Machine-learning estimates, not calculations

{"formula": "KZnF3(100)/PbF2(110) interface", "xc": "ML-predicted r2SCAN+rVV10", "work of separation [J/m²]": 0.84}